ML-r²SCAN with hybrid band edges predicts that an a-CaO/4H-SiC gate stack (remark: a learned potential made the glass; this method failed a lab check) has a band offset CBM(insulator) − CBM(semiconductor) of -0.60 eV.